Rough figures, taken from calculations and perturbed at random.

The short answer is that the approximate DFT-r2SCAN grain boundary segregation free energy for Pt alloyed with Sb (T = 900 K) is about -0.37 eV.
This section concerns the H–N complex (H_i–N_O) in θ-alumina (C2/m), whose (2-/0) charge transition level above the VBM in approximate DFT-r2SCAN is 4.89 eV.
With the approximate DFT-r2SCAN functional, the (0/1+) charge transition level above the VBM for a vacancy of Ge next to interstitial H in diamond-cubic Ge (Fd-3m) (remark: at or just beyond a band edge in HSE06) works out to about 0.00 eV.
For a Hf vacancy in monoclinic hafnium oxide (P2_1/c), we find the approximate DFT-r2SCAN metastable (3-/2-) charge transition level above the VBM to be about 1.3 eV.
Modelling the O–As complex (O_i–As_Si) in alpha-quartz silica with approximate DFT-HSE06, one finds that the pairing energy (neutral defects, isolated defects minus complex) is 2.5 eV.
Here the energy of the highest-lying transition state in which the impurity atom moves for the Cu–vacancy pair moving on the Ir sublattice in iridium (Ir) is given by approximate DFT-r2SCAN as about 0.92 eV.
